# Estimates from a network trained on simulations for possibly hypothetical materials (not calculations)

When Y2SnSi2 (Cmc21) is calculated with ML-r2SCAN+rVV10, the volume-normalised absorption cross-section of a small spherical particle in water over 400–700 nm is 13.7 μm²/μm³.

When YKGe (P-62m) is calculated with ML-r2SCAN, the volume-normalised absorption cross-section of a small spherical particle in water over 400–700 nm is 16.3 μm²/μm³.

When Sr3Mg8Ge4 (Pmma) is calculated with ML-r2SCAN, the volume-normalised absorption cross-section of a small spherical particle in water over 400–700 nm is 12.5 μm²/μm³.

We ran ML-r2SCAN on Sr3Hf2Zn15Cu2Ni26 (Immm) and found that its volume-normalised absorption cross-section of a small spherical particle in water over 400–700 nm is 19.2 μm²/μm³.

When Ba2RhSc (P63/mmc) is calculated with ML-r2SCAN+rVV10, the volume-normalised absorption cross-section of a small spherical particle in water over 400–700 nm is 23.4 μm²/μm³.

We ran ML-r2SCAN on NbNiPtZn (P4mm) and found that its volume-normalised absorption cross-section of a small spherical particle in water over 400–700 nm is 15.0 μm²/μm³.

We ran ML-r2SCAN on SiW5Pd6 (Immm) and found that its volume-normalised absorption cross-section of a small spherical particle in water over 400–700 nm is 11.4 μm²/μm³.

We ran ML-r2SCAN on SrNi2As2 (I4/mmm) and found that its volume-normalised absorption cross-section of a small spherical particle in water over 400–700 nm is 28.4 μm²/μm³.

When CaMg4Au (Pmma) is calculated with ML-r2SCAN, the volume-normalised absorption cross-section of a small spherical particle in water over 400–700 nm is 16.7 μm²/μm³.

When La3Ga6Pd3Pt2Au (P-3m1) is calculated with ML-r2SCAN, the volume-normalised absorption cross-section of a small spherical particle in water over 400–700 nm is 25.3 μm²/μm³.

We ran ML-r2SCAN on Ni5AuBi6 (Cmmm) and found that its volume-normalised absorption cross-section of a small spherical particle in water over 400–700 nm is 13.5 μm²/μm³.

We ran ML-r2SCAN on Mg2AgRh2Au (P4/mmm) and found that its volume-normalised absorption cross-section of a small spherical particle in water over 400–700 nm is 19.8 μm²/μm³.

When Cu6IrBi (P4/mmm) is calculated with ML-r2SCAN, the volume-normalised absorption cross-section of a small spherical particle in water over 400–700 nm is 17.2 μm²/μm³.

When NiPb (I41/amd) is calculated with ML-r2SCAN, the volume-normalised absorption cross-section of a small spherical particle in water over 400–700 nm is 14.6 μm²/μm³.

We ran ML-r2SCAN+rVV10 on RbCr3Bi18Te3Pt9 (P63/m) and found that its volume-normalised absorption cross-section of a small spherical particle in water over 400–700 nm is 12.0 μm²/μm³.

We ran ML-r2SCAN on Zr5C4N (Immm) and found that its volume-normalised absorption cross-section of a small spherical particle in water over 400–700 nm is 13.0 μm²/μm³.